Read every value below as a machine-learned estimate of what the stated method would give, not as a calculation or measurement. Some random noise has been added.

The table lists the surrogate HSE06 total binding energy (energy released on assembling the neutral cluster from isolated neutral defects) for a cluster of one In and one B substituted next to a vacancy in silicon as about 2.7 eV.
The surrogate HSE06 number for the neutral-state binding energy of monolayer MoTe2 in which the Te vacancy has captured an added B atom on top of the layer is about 2.0 eV.
Density functional theory with surrogate r2SCAN puts the segregation energy (best interface site versus semiconductor bulk, negative values favour pile-up) for interstitial W at the interface between Ti2N (relaxed from COD 1100031) and SiGe(001) (remark: an idealized interface) at -2.89 eV.
Surrogate r2SCAN puts the energy of segregation (dopant at the optimal interface site minus dopant in the semiconductor) for the BaGe6/Si(001) heterointerface hosting the Na_i defect (remark: an idealized interface) at -2.4 eV.
Estimated stepwise interstitial binding energy for the defect in silicon made by adding a single Nb interstitial to a vacancy decorated with four Bi on adjacent substitutional sites (remark: all defects neutral) (surrogate HSE06): 0.8 eV.
We consider a vacancy with one C and three Mg on neighbouring lattice sites in Ge, for which the surrogate HSE06 overall cluster binding energy (all species neutral, positive when more stable than the fully separated parts) is 2.5 eV.
For the neutral-pair binding energy of the 1NN complex of a single O vacancy with substitutional Mo on the Sn site in rutile SnO2, surrogate HSE06 yields 1.25 eV.
The short answer is that the surrogate HSE06 pairwise binding energy for the nearest-neighbour configuration of Ca at a site normally held by Cd and one W atom in an interstitial position in zinc-blende CdTe (remark: all defects neutral) is 0.8 eV.
The surrogate r2SCAN result for the bulk-to-interface segregation energy of an interface between W5Si3 and Si(111) containing substitutional Te on the Si site (remark: an idealized interface) is -1.0 eV.
Q: What is the surrogate r2SCAN impurity-modified work of separation for W(110) in contact with TiN(110) (rock salt structure) across an interface containing 1.1e15 O atoms per square centimetre (remark: not checked against measurements)? A: about 1.90 J/m².
The relaxed separation energy per unit area that surrogate r2SCAN+rVV10 assigns to the Ag(111)/Ca-ended orthorhombic perovskite-type CaSnO3(010) interface with Si at 1/4 monolayer coverage (remark: this method failed a lab check: a work of adhesion's change between two substrates) is 1.40 J/m².
The table lists the surrogate r2SCAN+rVV10 work of separation (relaxed separated slabs minus the joined interface, per unit area, with the impurity on its preferred side) for the Al(111)/B-ended AlB2(0001) (aluminium diboride structure) interface after the addition of an amount of Zr equivalent to 0.62 ML (remark: this method has passed no lab check, and failed one on pairs that react) as 3.5 J/m².
At the surrogate HSE06 level, the defect binding energy (pair and separate parts all uncharged, positive means bound) for the nearest-neighbour pair of F substituting for Se and an added Zr atom on top of the layer in monolayer MoSe2 is about 3.2 eV.
Method: surrogate HSE06; property: defect binding energy (pair and separate parts all uncharged, positive means bound); structure: one Ta atom in an interstitial position and N at an interstitial site on neighbouring sites in silicon; value: about 1.9 eV.
Applied to the nearest-neighbour configuration of a vacancy left by a missing Al atom and the Mo_Al substitutional defect in LaAlO3, surrogate HSE06 gives the binding energy (neutral pair relative to its separate neutral parts, positive if bound) as about 2.30 eV.
Checked the surrogate r2SCAN minimum segregation energy (interface minus semiconductor interior, at the most favourable site) for interstitial vanadium at the interface of ZrGe2 on SiGe(001) (remark: an idealized interface) and got about -2.7 eV.
For the Ga vacancy immediately neighbouring substitutional La on the Ga site in zinc-blende GaSb, surrogate HSE06 gives the binding energy (energy released when two neutral defects form a neutral pair) as 1.6 eV.
